Estimates, from a fitted model

Each compound, then its ML-estimated elastic constant C44 [GPa]
Mo3Sb4.7Te2.3, 74
CrB1.92Ga0.08, 139
V0.7Ta0.3Si2, 145
Te0.4Mn0.4Co6.32As0.88, 84
In2GeS4, 19.5
Li0.7488Na0.0312CoO2, 53
Sb6.1Te0.9Mo3, 71
V0.2Mo0.8, 97
cubic Zn0.48Ni0.52 (Fm-3m), 104
CsCoSb2F13, 11.2
cubic MnCo (Pm-3m), 133
Yb7Ni4SnGe12, 45.1
Ag0.95Au0.05, 46.2
RbCa9P3Cl10, 18.2
FeAl2Se4, 20.7
SnMo2O8, 31.8
TaVMo, 57
CaMg0.7Nb0.3O3, 74
AsMg, 25.9
Ba3Al2O6, 36.3
KAlCdH6, 13.9
Zr0.7Hf0.3B12, 254
cubic In3Sb2 (Fm-3m), 14.4
Co0.98Cu0.02O, 73